{"formula": "Sc₂Zr₇O₂Br₈", "sg": "R-3m", "xc": "ML-DFT (r2SCAN)", "bulk modulus [GPa]": 32}
{"formula": "VCoRhSn intermetallic", "sg": "F-43m", "xc": "ML-DFT (r2SCAN)", "bulk modulus [GPa]": 186}
{"formula": "Be6Sn4Ge2Sb3As9", "sg": "C2", "xc": "ML-DFT (r2SCAN)", "bulk modulus [GPa]": 66}
{"formula": "Mg₃GeSO₃", "sg": "R-3", "xc": "ML-DFT (r2SCAN)", "bulk modulus [GPa]": 89}